Machine-learning estimates (not calculations).

[ML-DFT-r2SCAN] amorphous Co72Ga19B9 (remark: a learned potential made the glass): formation energy = 0.02 eV/atom
[ML-DFT-r2SCAN] Ho2RuZn3 in R-3m, (11-23) surface: work function = 3.54 eV
[ML-r²SCAN+rVV10 with HSE06 band edges] Sn-ended orthorhombic perovskite-structured SrSnO3 (010) with an Ag (001) overlayer: electron barrier = 0.96 eV
[ML-DFT-HSE06] In2PdSe4 in #124: predicted band gap = 1.62 eV
[ML-DFT-r2SCAN] CoY2Zn in #38: plasma frequency = 2.44 eV
[ML-DFT-r2SCAN] InGaAs2 (110) covered by PdTe: interface energy = 0.49 J/m²
[ML-r²SCAN with HSE06 band edges] In2O6W in #58, In_i center (remark: further charges may be stable): transition level above valence band (+1/0) = 3.57 eV
[ML-DFT-HSE06] AgAsF6 in R-3m: electronic permittivity = 2.11
[ML-r²SCAN+rVV10] C14H13ClN2PdS (221) in #2: ionization energy = 5.54 eV
[ML-DFT-r2SCAN] Bi2NiO4 in #135: hole mass = 3.7 m_e
[ML-TASK] Mg2TiSi3Ni6O12 in Pmna: predicted band gap = 0.31 eV
[ML-r²SCAN+U and HSE06] CuFFeO5Te in #33: static dielectric constant = 12.3
[ML-r²SCAN+rVV10] C6H2RbN3O7 in P21/m: shear modulus = 7.8 GPa
[ML-DFT-r2SCAN] largely disordered PbTa on amorphous HfO2 with 4.5 O/nm² between them (remark: a learned potential made the glass; this method failed a lab check): effective work function = 4.16 eV
[ML-DFT-r2SCAN] dititanium oxide (110) in #60: work function = 3.38 eV
[ML-r²SCAN+U] LaScO3 in Pnma: shear modulus = 87 GPa
[ML-HSE06 + spin-orbit coupling] In0.625Ga0.375As0.4375P0.5625–In0.375Al0.625As0.6875Sb0.3125 heterointerface on InP(001) (remark: this method failed a lab check): hole barrier from the first layer into the second = -0.29 eV
[ML-DFT-r2SCAN] W3Zn on amorphous Al2O3 (remark: a learned potential made the glass; this method failed a lab check): effective work function = 4.04 eV
[ML-r²SCAN+rVV10] Bi9SbTe3Y3 in #139: bulk modulus = 53 GPa
[ML-DFT-r2SCAN] Cu2F7Li2Rb in #139: predicted band gap = 0.12 eV
[ML-DFT-r2SCAN] W in Pm-3n, dilute P solute: heat of solution from its element = 0.88 eV
[ML-r²SCAN+rVV10] LuIr2 (100) on a Ta2O5 (110) substrate (remark: this method failed a lab check): work of separation = 2.41 J/m²
[ML-DFT-r2SCAN] As4Hg9O16 in #161, neutral Vac_O center, under oxygen-rich conditions: formation energy = 1.51 eV
[ML-DFT-r2SCAN] AgAl2O6P in #15: hole mass = 9.8 m_e